Estimates, from a fitted model

# ML-estimated lattice part of the thermal conductivity [W m⁻¹ K⁻¹]; ML-estimated volume per atom [Å³]; ML-estimated Debye temperature Θ_D [kelvin]; ML-estimated Young modulus [GPa]
Cu<sub>0.0007</sub>Ag<sub>0.0093</sub>Bi<sub>2</sub>Se<sub>3</sub> = 1.0 28 176 48
K2Ta3S6 = 6.3 21 272 100
BeGeAs<sub>2</sub> = 37 19.6 410 130
CrGeO<sub>3</sub> = 19 11.2 528 180
TaPdRu2 = 13 14.7 391 350
S0.81RhSb0.95Bi0.05 = 9 18.5 351 180
TeSi<sub>0.0505</sub>Ge<sub>0.9595</sub> = 1.7 27 212 52
Te<sub>3</sub>SiAs = 1.0 29 189 39
LuPdNb = 7.3 19.3 230 120
Cu<sub>2</sub>HgCdTe<sub>4</sub> = 1.2 29 172 46
Si<sub>0.4</sub>P<sub>0.6</sub>SbTe<sub>3</sub> = 0.53 30 175 44
CuIn<sub>0.91</sub>Al<sub>0.09</sub>Te<sub>2</sub> [No. 122] = 3.9 29 196 53
Ta<sub>5</sub>As<sub>3.6</sub>P<sub>0.4</sub> = 6.1 17.5 306 220
Zn<sub>0.13</sub>InAg<sub>0.87</sub>Se<sub>2</sub> [No. 122] = 0.47 27 175 40
PbS<sub>0.37</sub>Se<sub>0.63</sub> = 1.4 28 170 69
Cr<sub>2</sub>AuSe = 1.9 16.7 202 90
As<sub>5</sub>Cu<sub>2</sub> = 3.3 19.9 288 90
TmAgBi<sub>2</sub> = 1.7 25 157 60
Ca5Al2P6 = 2.5 22 409 90
LaCd<sub>3</sub>Sb<sub>3</sub> = 1.1 30 193 57
YbSb2In2 = 2.1 30 185 58
LaCoBi = 2.3 25 199 79
RbIn5AgBiS10 = 0.9 24 212 50
Cu2In0.03Ge0.97Se3 = 2.3 22 241 57